Values estimated by a neural network for real and hypothetical materials:

| crystal | symmetry | case | functional | remark | result |
|---|---|---|---|---|---|
| ordered Cd0.5Zn0.5Se | P3221 | - | ML-r²SCAN+rVV10 | - | isotope-pure κ_ph at T = 300 K, averaged over directions (BTE, r2SCAN) 1.3 W/(m·K) |
| Ca dissolved in Ir at 550 K | - | - | ML-r²SCAN | - | segregation free energy at grain boundaries (ΔF_seg) -1.5 eV |
| MgCo8Pt12 | R-3m | - | ML-r²SCAN | - | predicted VBM–CBM gap 0.0 eV |
| amorphous silicon-arsenic-sulfur (19 at.% Si, 16 at.% As and 65 at.% S) | - | - | ML-HSE06 | a learned potential made the glass | predicted E_g excluding tail states 3.3 eV |
| a-Si19.5Ta10.2La2.2O68 | - | - | ML-HSE06 | a learned potential made the glass | predicted energy gap including band tails 5.2 eV |
| BaZrO3 (100)/CaF2 (110) stack | - | - | ML-r²SCAN+rVV10 with HSE06 band edges | - | VBO (BaZrO3 − CaF2) 3.0 eV |
| CaTi63 | Fmm2 | - | ML-r²SCAN | - | heat of formation 0.1 eV per atom |
| LaIn3Cu7PO12 | P21/m | (001) surface | ML-r²SCAN | - | work function 5.0 eV |
| LiSn2N3 | Cmc21 | V_Li defect, in the growth limit that most favours this defect | ML-r²SCAN with HSE06 band edges | further charges may be stable | defect formation energy with E_F halfway between the VBM and CBM 2.4 eV |
| Sn2Ni3Si | P63/mmc | (21-30) surface plane | ML-r²SCAN | - | work function 4.5 eV |
| Bi2Te3 monolayer in contact with Pt (100) | - | - | ML-r²SCAN+rVV10 with HSE06 band edges | this method failed a lab check | Φ_Bn -0.4 eV |
| K3Dy3Ga2O9 | P-1 | - | ML-r²SCAN | without LO-TO splitting | maximum zone-center phonon frequency (no LO-TO splitting) 728 cm-1 |
| SrInON | P21/c | - | ML-r²SCAN | - | m_e* 0.24 m_0 |
| Pb (111) on Na2O (110) | - | - | ML-r²SCAN+rVV10 | this method failed a lab check | reversible work per unit area to separate the interface into two free surfaces 0.7 J/m^2 |
| Fr2HgO2 | I4/mmm | - | ML-HSE06 | - | predicted VBM–CBM gap 3.1 eV |
| Sc5PdBi3 | P63/mcm | (21-30) surface | ML-r²SCAN | - | work function 3.8 eV |